Properties predicted by machine learning for materials that may not exist (not calculations)

[ML-r²SCAN+rVV10] RbCdRhCl6 (space group P312): conduction-band effective mass = 8.5 m_0
[ML-r²SCAN with hybrid band edges] amorphous Si0.8In0.2O1.63N0.18 on GaN (remark: a learned potential made the glass; this method failed a lab check): CBO (Si0.8In0.2O1.63N0.18 relative to GaN) = 1.71 eV
[ML-r2SCAN] tetragonal intermetallic FeLa (space group P4/mmm, no. 123), (1 0 1) slab: O adsorption energy (r2SCAN) = -2.59 eV
[ML-r2SCAN] monoclinic MnIn3Co2Te9As4 (space group P2_1, no. 4): ΔE_f = -0.24 eV per atom
[ML-r²SCAN+rVV10] CaCO3(10-14) with a Hf2Te(100) overlayer (remark: this method failed a lab check): W_sep = 0.73 J/m²
[ML-r²SCAN with HSE06 band edges] Si(001) covered by YRh5, with interfacial Ir (remark: this method failed a lab check): n-type Schottky barrier height = 0.60 eV
[ML-r2SCAN] monoclinic intermetallic Sr2CaSn2Bi2 (space group P2_1/m, no. 11): ΔE_f = -0.78 eV per atom
[ML-r2SCAN] tetragonal intermetallic Mg7Cu6PtAu5 (space group P4/mmm, no. 123): plasma energy = 6.89 eV